crystal; method; remark; band offset VBM(SrZr0.25Sn0.75O3) − VBM(CaHfO3) [eV]
SrZr0.25Sn0.75O3/CaHfO3 heterostructure, pseudomorphic on SrTiO3(001); an ML model of a dielectric-dependent hybrid + SOC; this method failed a lab check; -0.34